At the ML-r²SCAN level, the (221) face of N9Ru7 (Pm-3m, No. 221) shows a surface energy of 1.5 J/m².